Estimates, from a fitted model

Columns: ML-estimated volume per atom [Å³ per atom]; ML-estimated polycrystalline bulk modulus [GPa]; ML-estimated highest phonon frequency ω_max [cm-1]; ML-estimated melting point [K]
Br2F3In3Li2O3 is 16.01, 51, 790, 1168
ZnIn0.16Au1.84Br8 is 32.0, 11, 290, 447
Fe0.16Bi1.84O3 is 16.02, 64, 640, 1136
Zn4K5Ge5H4O17P is 14.64, 50, 1600, 1101
KGe3N3O is 15.03, 80, 920, 1368
NaBaAsSe3 (P21/c, monoclinic) is 29.2, 25, 270, 947
PtTa8 is 17.69, 230, 210, 2674
KInSi2O6 (C2/c, monoclinic) is 12.77, 90, 1100, 1782
Fe3Y5 is 23.6, 56, 200, 1169
Br14Ni6Pb is 25.7, 20, 260, 851
LiGeAu is 16.38, 78, 310, 936
Zr1.0104Ti0.0097Si0.9709As0.0037P0.0037O4 is 10.84, 230, 1000, 2155
CsSCO3F3 is 17.94, 9, 1500, 390
P8O9 is 15.93, 14, 1100, 571
H4Ni7P6S24 is 18.54, 29, 1200, 935
Ag2ClMn3O14P4Rb is 13.39, 79, 1200, 1231